Estimates, from a fitted model

Furthermore, CsYCdS3 exhibits an ML-estimated band-gap energy of 3.26 eV.